These calculated values have been blurred a little, so none is exact

diamond-cubic Ge (Fd-3m), single P atom replacing Ge paired with a single P atom replacing Ge at nearest-neighbour distance / approximate HSE06 / ε(+2/+1) referenced to the valence band edge: 0.19 eV
α-Al2O3, Y_Al-V_O pair / approximate HSE06 / transition level above valence band (+1/0): 4.13 eV